Machine-learning estimates, not calculations

| Compound | Method | Remark | Result |
|---|---|---|---|
| CuSe<sub>2</sub>(001) (Pnnm) on a NiSi(011) (Pnma) substrate | estimated r2SCAN+rVV10 | - | work of separation (WoS) 1.9 J m-2 |
| Mo<sub>3</sub>Si(100) (Pm-3n) on a Cu<sub>2</sub>CdSnS<sub>4</sub>(001) (I-42m) substrate | estimated r2SCAN+rVV10 | this method failed a lab check: work of separation | work of separation (WoS) 2.3 J m-2 |
| Pm-3m YbIn(100) on Fd-3m PrPt2(110) | estimated r2SCAN+rVV10 | - | work of separation (WoS) 3 J m-2 |
| Re(0001)/B-terminated TaB<sub>2</sub>(0001) interface | estimated r2SCAN+rVV10 | this method has passed no lab check, and failed one on pairs that react | interfacial cleavage energy 4.7 J m-2 |